Surrogate-model predictions

Calculations on the Nb-N pair (Nb_Si–N_O) in zircon-type hafnium(IV) silicate with ML-DFT-HSE06 (remark: shallow levels aren't counted) yield a (1-/2-) level relative to the valence band maximum of 6.23 eV.
Calculations on the Ta-Ag pair (Ta_Sn–Ag_Sn) in rutile tin(IV) oxide with estimated DFT-HSE06 (remark: shallow levels aren't counted) yield a (1-/2-) level relative to the valence band maximum of 1.58 eV.
Calculations on the H-P pair (H_i–P_Si) in quartz (silicon(IV) oxide) (#154) with ML-DFT-HSE06 (remark: shallow levels aren't counted) yield a (0/2-) level relative to the valence band maximum of 7.21 eV.
With surrogate DFT-HSE06, we obtain for the W-Ca pair (W_Zn–Ca_Zn) in indium gallium zinc oxide (#10) (chemically ordered alloy) (remark: shallow levels aren't counted) a (3+/2+) level relative to the valence band maximum of 2.1 eV.
Calculations on the F-Cl pair (F_O–Cl_O) in sinoite (disilicon dinitride oxide) with ML-predicted DFT-HSE06 (remark: shallow levels aren't counted) yield a (0/2-) level relative to the valence band maximum of 5.03 eV.
Calculations on the Re-Li pair (Re_Ga–Li_Ga) in monoclinic gallium sesquioxide with ML-predicted DFT-HSE06 (remark: shallow levels aren't counted) yield a (0/1-) level relative to the valence band maximum of 3.34 eV.
Calculations on K on Ga's site next to Re on Ga's site in zinc-blende GaAs (F-43m) with ML-estimated DFT-HSE06 (remark: shallow levels aren't counted) yield a (1+/0) level relative to the valence band maximum of 0.12 eV.
With ML-predicted DFT-HSE06, we obtain for the F-vacancy pair (F_i–V_Zr) in baddeleyite (zirconium(IV) oxide) (remark: shallow levels aren't counted) a (1-/3-) level relative to the valence band maximum of 2.12 eV.